ML-DFT-r2SCAN gives amorphous In38Sn27Ga20Zn15 oxide (remark: a learned potential made the glass) a DC dielectric constant of 14.8. ML-r2SCAN+rVV10 with HSE06 band edges predicts that Fm-3m Au(100) on R-3m KNdTe2(10-14) (remark: this method failed a lab check; 4f levels left out) has a Schottky barrier Φn of 0.64 eV. ML-DFT-r2SCAN gives the Bi₃Ti–a-Al₂O₃ interface (remark: a learned potential made the glass; this method failed a lab check) an effective work function of 4.23 eV. ML-DFT-r2SCAN gives the (01-12) surface of RbAsF6 [R-3] (from the bulk band edges) an IP of 9.96 eV. ML-r2SCAN+rVV10 predicts that Hf₂PTe₂ (2L) (remark: this method failed a lab check) has a reversible work of separation per unit interface area of 0.355 J/m². ML-r2SCAN with HSE06 band edges predicts that Sb at the Sn position in SnB₄O₇ [Pmn2₁, orthorhombic] (remark: further charges may be stable) has a charge-state transition level (+1/0) referenced to the VBM of 3.24 eV. ML-DFT-r2SCAN gives ScRh [Pm-3m, cubic] a ρ(300 K) of 4.08 μΩ-cm. ML-DFT-r2SCAN gives BaPdRhO₆ [P312, trigonal] a r2SCAN high-frequency relative permittivity of 10.4. ML-r2SCAN+rVV10 with HSE06 band edges gives a film of Rh (111) on γ-LiAlO2-type LiAlO₂ (100) a Schottky barrier Φn of 2.71 eV. ML-DFT-HSE06 gives interstitial O in CuNiPd3O8 [Pmn21] (remark: further charges may be stable) a charge-state transition level (+1/0) referenced to the VBM of 0.63 eV. ML-r2SCAN+rVV10 with HSE06 band edges gives the Mg (0001) [P6₃/mmc]/AlGaN₂ (010) [Pmc2₁] [wurtzite (10-10)] interface, fit 4 (remark: this method failed a lab check) a Schottky barrier Φn of 2.05 eV. ML-r2SCAN+rVV10 gives monolayer antimonene on Ti(10-10) an unrelaxed work of adhesion of 5.03 J/m². ML-r2SCAN+rVV10 predicts that C₁₆H₂₈Ca₂S₂O₂₂P₄ [P-1, triclinic] has a rigidity modulus of 11.3 GPa. ML-r2SCAN+rVV10 gives Ge–Te–S glass (13 at.% Ge, 59 at.% Te and 28 at.% S) (remark: a learned potential made the glass) a Young's modulus of elasticity of 18.4 GPa. ML-DFT-PBEsol gives the (21-30) facet of PtGe [P6₃/mmc, hexagonal] a work function φ of 4.82 eV. ML-r2SCAN+rVV10 with HSE06 band edges predicts that N at the S position in BaAu₂SnS₄ [C222₁, orthorhombic] (in the growth that favours it most) (remark: further charges may be stable) has an E_form (EF at midgap) of 3.43 eV.